monoclinic Sn4LiCs3Te2Se3S (P2_1/c, monoclinic) was studied in ML-r2SCAN+rVV10, where its conduction-band effective mass equals 0.5 mₑ.

amorphous Al52As39Sc9 oxide was studied in ML-DFT-r2SCAN (remark: a learned potential made the glass), where its form. energy equals -2.7 eV/atom.

Within ML-HSE06+SOC, the In0.4375Al0.25Ga0.3125As0.625P0.375/GaSb interface (substrate: GaAs(001)) (remark: this method failed a lab check) is found to have a conduction-band offset (second layer minus the first layer) of 0.1 eV.

LiMnIrO6 (C2) was studied in ML-DFT-r2SCAN, where its heat of formation equals -1.3 eV/atom.